ML estimates (not simulated directly)

Calculations on Cu₂BS₃ [Cc] with ML-r2SCAN+rVV10 yield an E_form of -0.39 eV per atom.
With ML-r2SCAN+rVV10, we obtain for V3MoO4(AsO4)4 [P2] an E_form of -1.86 eV per atom.
With ML-r2SCAN+rVV10, we obtain for aluminum scandium bismuth oxide glass (Sc/(Al+Sc+Bi) = 0.29, Bi/(Al+Sc+Bi) = 0.13) (remark: a learned potential made the glass) an energy of formation ΔE_f of -3.15 eV per atom.
With ML-r2SCAN with HSE06 band edges, we obtain for Ge on As's site in FeAs2 [Pnnm] (remark: further charges may be stable) a transition level ε(0/-) measured from the VBM of 0.58 eV.
With an ML model of a learned potential, we obtain for Ga–Ge–Si–Se glass (23 at.% Ga, 7 at.% Ge, 12 at.% Si and 58 at.% Se) a mass density of 4.15 g/cm³.
Calculations on Cs₃LiCe₂S₆ [C2/m] with ML-r2SCAN+rVV10 yield an E_form of -1.84 eV per atom.
Calculations on Cr solute in Cu at 600 K with ML-r2SCAN yield a segregation free energy at grain boundaries (ΔF_seg) of -0.31 eV.
Calculations on the (010) surface of Ra2Sc2O5 [Pbam] (from the bulk band edges) with ML-HSE06 yield an IP of 4.43 eV.
Calculations on Ga-terminated Ti₂GaC (0001) with a Sb (0001) overlayer with ML-r2SCAN+rVV10 (remark: this method failed a lab check) yield a work of interfacial separation per unit area of 0.82 J/m².
With ML-r2SCAN, we obtain for a Sb₃Pt gate electrode on HfO₂, with 7 interfacial O atoms per nm² (remark: a learned potential made the glass; this method failed a lab check) an eWF of 5.35 eV.
Calculations on the (22-3) surface of Ti8NbBi2 [C2/m] with an ML model of the study of adsorption in HSE06+D4 (starting from r2SCAN's structures) yield an E_ads of HCOO (HSE06+D4) of -3.88 eV.
Calculations on Mn₃CrTe₆ [R3̄] with ML-HSE06 yield a predicted band gap of 0.00 eV.